In place of calculations or measurements, all entries below give a machine-learned model's estimate of what the named method would yield. Some random noise has been added.

At the ML-predicted r2SCAN+rVV10 level, the film-substrate work of separation (including relaxation, with the impurity remaining on the surface where it is more stable) for TiN(001) on TaN(10-10) (tungsten carbide structure) with 11.9 Cl atoms per square nanometre between them (remark: this method has passed no lab check, and failed one on pairs that react) is 2.1 J/m2.
The interfacial work of separation (both surfaces relaxed, impurity retained by the one that binds it more strongly) obtained with ML-predicted r2SCAN+rVV10 for an interface holding 9.9 atoms/nm² of Cl between Pb(001) and C40-type TaSi2(10-11) (remark: this method has passed no lab check, and failed one on pairs that react) is 0.4 J/m².
Result for the V_Si defect adjacent to the Sb_Ge substitutional defect in SiGe, ML-predicted HSE06 level, neutral binding energy (referenced to the two isolated neutral defects, positive if pairing is favoured): about 1.7 eV.
The value we adopt for the ML-predicted r2SCAN segregation energy (dopant energy at the best interface site minus that inside the semiconductor) of the N_Si substitutional defect sitting between the Ti2In5 film and the Si(111) surface (remark: an idealized interface) is -3.12 eV.
Based on ML-predicted HSE06, the binding energy for Te occupying one O site and interstitial S on neighbouring sites in bixbyite Sc2O3 (remark: all defects neutral) is estimated at about 1.55 eV.
Question: For an interface between CrGe and Si(111) containing Sn occupying one Si site (remark: an idealized interface), what is the best-site segregation energy (interface minus semiconductor interior) in ML-predicted r2SCAN? Answer: about -0.28 eV.
Turning to an interstitial N atom immediately neighbouring interstitial Pt in rutile SnO2, the ML-predicted HSE06 neutral-pair binding energy (positive when the pair is more stable than its separate neutral parts) amounts to 3.17 eV.
The defect-pair binding energy for a complex of substitutional Ga on the Ge site and substitutional Ga at nearest-neighbour separation in germanium (remark: all defects neutral), according to ML-predicted HSE06, is 0.0 eV.
ML-predicted HSE06 puts the neutral complex binding energy for germanium containing Mg at a site normally held by Ge and Ba substituting for Ge as nearest neighbours at about 1.9 eV.
For an interface between Mo3Si (A15) and Ge(001) containing an extra W atom between lattice sites (remark: an idealized interface), ML-predicted r2SCAN gives the interfacial dopant segregation energy as about -3.24 eV.
At the ML-predicted r2SCAN level, the segregation energy for an interstitial Ti atom sitting between the Mo film and the SiGe(001) surface (remark: an idealized interface) is about -2.34 eV.
Modelling substitutional Sc on the Si site next to one Y atom in place of a host Si atom in SiGe, ordered as zinc blende (the real alloy is random) with ML-predicted HSE06, one finds that the neutral-pair binding energy (positive when the pair is more stable than its separate neutral parts) is 1.7 eV.
If ML-predicted HSE06 is used for a defect pair in In0.5Ga0.5As, with In and Ga in alternate (001) planes (the real alloy is mostly random) with interstitial Pt next to Ta at an interstitial site, the resulting pair binding energy (energy of the isolated neutral defects minus that of the neutral pair) is 0.8 eV.
